Surrogate-model predictions for known or invented materials (not calculations).

Crystal & Method & Interface spacing [angstrom] \\
\hline
Ag(111) on La2SiO5(−101) (X1 oxyorthosilicate structure) & ML-r2SCAN+rVV10 & 2.21 \\
Sn(100) on PbWO4(101) (scheelite structure) & ML-r2SCAN+rVV10 & 2.74 \\
Sr (001) on a BaSO$_4$ (100) (baryte structure) substrate & ML-r2SCAN+rVV10 & 1.93 \\
Ni (001) on a B-terminated Mo$_2$B (001) (CuAl2 structure) substrate & ML-r2SCAN+rVV10 & 1.34 \\
CuZn (110) on an YVO$_4$ (100) (zircon structure) substrate & ML-r2SCAN+rVV10 & 2.04 \\
Cu$_3$Au (111) on a Ta-terminated Ta$_2$AlC (0001) (211 MAX structure) substrate & ML-r2SCAN+rVV10 & 2.22 \\
Pd (111) on an Al-terminated Ti$_3$AlC$_2$ (0001) (312 MAX structure) substrate & ML-r2SCAN+rVV10 & 1.98 \\
Al$_3$Sc (111) on a TaN (10$\bar{1}$1) (ε-TaN structure) substrate & ML-r2SCAN+rVV10 & 1.53 \\
Os (0001) on a ZnO (11$\bar{2}$0) (wurtzite structure) substrate & ML-r2SCAN+rVV10 & 2.08 \\
Al(111) on Y2O3(110) (bixbyite structure) & ML-r2SCAN+rVV10 & 2.29 \\
K(110) on Ti-ended Ti5Si3(10−11) (Mn5Si3 structure) & ML-r2SCAN+rVV10 & 2.29 \\
Ru(0001) on TaN-ended Ta2N(11−21) (ε-Fe2N structure) & ML-r2SCAN+rVV10 & 2.15 \\
Au(111) on Mo-ended Mo2B(001) (CuAl2 structure) & ML-r2SCAN+rVV10 & 2.24 \\
Pb (001) on a TiO2-terminated SrTiO$_3$ (001) (cubic perovskite structure) substrate & ML-r2SCAN+rVV10 & 2.72 \\
V (110) on a V$_2$O$_5$ (001) (shcherbinaite structure) substrate & ML-r2SCAN+rVV10 & 1.02 \\
Hf (0001) on a LaAlO$_3$ (10$\bar{1}$0) (rhombohedral perovskite structure) substrate & ML-r2SCAN+rVV10 & 1.21 \\
Tl(0001) on Sc2Si2O7(111) (thortveitite structure) & ML-r2SCAN+rVV10 & 2.58 \\
Ta (110) on a MoN-terminated MoN (11$\bar{2}$0) (δ-MoN structure) substrate & ML-r2SCAN+rVV10 & 1.84 \\
TiAl(101) on HfSiO4(100) (zircon structure) & ML-r2SCAN+rVV10 & 1.73 \\
Cr (110) on a LaB$_6$ (111) (calcium hexaboride structure) substrate & ML-r2SCAN+rVV10 & 1.67 \\
Nb (110) on a LaInO$_3$ (100) (orthorhombic perovskite structure) substrate & ML-r2SCAN+rVV10 & 1.26 \\
Al (111) on a BaWO$_4$ (001) (scheelite structure) substrate & ML-r2SCAN+rVV10 & 2.12 \\
Ca(111) on TiSi2(010) (C49 structure) & ML-r2SCAN+rVV10 & 1.99 \\
Fe (110) on a Ni$_2$B (112) (CuAl2 structure) substrate & ML-r2SCAN+rVV10 & 1.58 \\
Pd (111) on a VSi-terminated V$_3$Si (001) (A15 structure) substrate & ML-r2SCAN+rVV10 & 1.76 \\
Ru (0001) on a SrO-terminated SrTiO$_3$ (001) (cubic perovskite structure) substrate & ML-r2SCAN+rVV10 & 2.51 \\
Li (110) on a PtCoO$_2$ (11$\bar{2}$0) (delafossite structure) substrate & ML-r2SCAN+rVV10 & 1.08 \\
TiN (001) on a LiCl (110) (rock salt structure) substrate & ML-r2SCAN+rVV10 & 2.59 \\
Al (111) on an AlF$_3$ (11$\bar{2}$0) (rhombohedral trifluoride structure) substrate & ML-r2SCAN+rVV10 & 2.61 \\
Bi(0001) on Si3N4(0001) (β-silicon nitride structure) & ML-r2SCAN+rVV10 & 2.49 \\
Rh(001) on N-ended Ti3AlN(111) (antiperovskite structure) & ML-r2SCAN+rVV10 & 1.16 \\
Sb (0001) on a MgF$_2$ (101) (rutile structure) substrate & ML-r2SCAN+rVV10 & 2.93 \\